Crystal, Space group, Case, Functional, Result
tetragonal CdAl2SnAs4, #82, (1 0 0)-oriented surface, ML-RPBE, ΔE_H (RPBE) 0.12 eV
tetragonal Y4AgCu5, #123, -, ML-r2SCAN, E_f -0.17 eV atom⁻¹